Approximate values: calculated results with some random noise added.

Modelling P42/mnm MoO2(100) on R-3m CuInO2(11-20) (remark: this method failed a lab check: a barrier's change between two metals on one substrate) with approximate r2SCAN+rVV10 with HSE06 band edges, one finds that the Schottky barrier Φp is 1.12 eV.
Turning to vacancy-assisted diffusion of substitutional F on O sites in alumina (R-3c, no. 167, corundum, 3+ charge state) (remark: The guest and the vacancy have formal charges of one sign, so they may repel, and be kept together only by the definition), the approximate HSE06 Em (3D) amounts to 1.8 eV.
[approximate HSE06] The migration barrier along [0 0 1] for interstitial Cr (Cr_i) diffusion in disilicon dinitride oxide (Cmc21, no. 36, orthorhombic, 1+ charge state, unpaired electrons: 5) is 0.14 eV.
At the approximate r²SCAN level, the 3D migration energy Em (upper bound) for Ta migration by the vacancy mechanism in HfO2 (P21/c, monoclinic, on Hf's site, paired with a vacancy of Hf, charge -3) is 3.81 eV.
With the approximate r²SCAN functional, the band offset shift (In0.5Ga0.5As − InP) for boron sitting on gallium or indium sites where the In0.5Ga0.5As layer meets the underlying InP(001) (1.43 × 10¹⁴ atoms per square centimeter) works out to about -0.01 eV.
Property: valence band offset Ev(Cu2WS4) − Ev(HfO2); system: I-42m Cu2WS4(001) on P42/nmc HfO2(100); approximate r2SCAN+rVV10 with HSE06 band edges value: about 0.62 eV.
Evaluating the conduction band offset Ec(KCuO2) − Ec(AlInN2) for Cmcm KCuO2(010) on Pmc21 AlInN2(010) [wurtzite (10-10)] with approximate r2SCAN+rVV10 with HSE06 band edges gives 0.46 eV.
Estimated segregation energy from bulk Si0.75Ge0.25 for Pb in place of Ge or Si at the interface of Si on Si0.75Ge0.25(001) (1.66×10¹⁴ per cm²) (remark: the alloy is an ordered stand-in) (approximate r²SCAN): about -0.07 eV.
Approximate PBE0 complex binding energy (Al_Si⁻ + Vac_N⁻ ⇌ (Al_Si–Vac_N)²⁻, isolated defects minus complex) for a substitutional Al impurity at the Si site next to a N vacancy defect (Al_Si–Vac_N) in beta-silicon nitride (P63/m, no. 176): about -0.5 eV.
Our approximate PBE0 estimate of the E(−/+) - E_VBM for a substitutional Ga impurity at the Al site next to a substitutional Si impurity at the Al site (Ga_Al–Si_Al) in aluminum nitride is about 5.37 eV.
